Approximate values: calculated results with some random noise added.

Question: For a nearest-neighbor P_N–Mn_Ga pair in GaN, what is the pair binding energy (energy released on pairing) for Mn_Ga^• + P_N^× ⇌ (Mn_Ga-P_N)^• in approximate hybrid DFT (HSE06)? Answer: about 0.9 eV.
Q: What is the approximate hybrid DFT (HSE06) pair binding energy (energy released on pairing) for Fermi level in the middle of the gap for a nearest-neighbor Ta_Sn–Ga_Sn pair in cassiterite (SnO2)? A: about 0.61 eV.
Question: For a nearest-neighbor Zn_Ga–F_O pair in monoclinic Ga2O3, what is the pair binding energy (energy released on pairing) for Fermi level in the middle of the gap in approximate hybrid DFT (HSE06)? Answer: about 0.78 eV.
For C on O's site next to Mg on Hf's site in monoclinic HfO2 (P21/c), the pair binding energy (energy released on pairing) for C_O^•• + Mg_Hf′′ ⇌ (C_O-Mg_Hf)^× at the approximate PBE0 level of theory is 2.2 eV.
We report the approximate hybrid DFT (HSE06) pair binding energy (energy released on pairing) for Fermi level at the valence band maximum for a nearest-neighbor N_Si–C_Si pair in Si as about 0.49 eV.
When a nearest-neighbor Ge_Al–Ge_Al pair in corundum (Al2O3) is treated with approximate hybrid DFT (HSE06), the pair binding energy (energy released on pairing) for Fermi level at the valence band maximum is -0.47 eV.
With approximate DFT (r2SCAN), the pair binding energy (energy released on pairing) for Si_Al^• + V_Al^× ⇌ (Si_Al-V_Al)^• for a nearest-neighbor V_Al–Si_Al pair in alpha-Al2O3 (remark: Si_Al–v_Al can rearrange into a lower defect; v_Al can rearrange into a lower defect) is about 0.53 eV.
Entry for a nearest-neighbor C_O–C_O pair in monoclinic ZrO2 (remark: a level of C_O–C_O may be missing): approximate DFT (r2SCAN) pair binding energy (energy released on pairing) for C_O′′ + C_O^•• ⇌ (C_O-C_O)^× = 4.33 eV.
The pair binding energy (energy released on pairing) for C_Al′′′ + Y_Al^× ⇌ (C_Al-Y_Al)′′′ that approximate PBE0 assigns to a nearest-neighbor Y_Al–C_Al pair in sapphire (Al2O3) (remark: C_Al–Y_Al(-3) can rearrange into a lower defect; C_Al–Y_Al(-3) is lower with its parts further apart; C_Al–Y_Al(-3) has rearranged away from the named sites; the host may rearrange around C_Al(-3)) is about 0.69 eV.
Approximate hybrid DFT (HSE06) puts the pair binding energy (energy released on pairing) for V_O^× + V_Zr′′′′ ⇌ (V_O-V_Zr)′′′′ for a nearest-neighbor V_Zr–V_O pair in ZrSiO4 (I4_1/amd) (remark: v_O–v_Zr(-4) may not be converged; v_Zr(-4) may not be converged) at about 0.8 eV.
In this work, the pair binding energy (energy released on pairing) for Mo_W^× + V_W^× ⇌ (Mo_W-V_W)^× for a nearest-neighbor V_W–Mo_W pair in 2H-WSe2 at the approximate DFT (r2SCAN) level is 0.2 eV.
The approximate DFT (r2SCAN) prediction for the pair binding energy (energy released on pairing) for F_O′ + N_O′ ⇌ (F_O-N_O)′′ of a nearest-neighbor N_O–F_O pair in HfZrO4 (Pc, ordered alloy structure) is 0.06 eV.
The table lists the approximate hybrid DFT (HSE06) pair binding energy (energy released on pairing) for La_Hf′ + Ta_Hf^× ⇌ (La_Hf-Ta_Hf)′ for La on Hf's site next to Ta on Hf's site in monoclinic HfO2 (P21/c) as about -0.1 eV.
Result for a nearest-neighbor P_Si–Ge_Si pair in quartz (SiO2) (P3_221), approximate hybrid DFT (HSE06) level, pair binding energy (energy released on pairing) for Ge_Si^× + P_Si^• ⇌ (Ge_Si-P_Si)^•: 0.12 eV.
In approximate PBE0, the pair binding energy (energy released on pairing) for La_Hf′ + Cu_i^• ⇌ (La_Hf-Cu_i)^× associated with a nearest-neighbor Cu_i–La_Hf pair in monoclinic HfO2 (P2_1/c) is 0.46 eV.
Method: approximate PBE0; property: pair binding energy (energy released on pairing) for Ca_Zr′′ + Nb_Zr^• ⇌ (Ca_Zr-Nb_Zr)′; structure: Ca on Zr's site next to Nb on Zr's site in monoclinic ZrO2 (P21/c); value: about 0.71 eV.
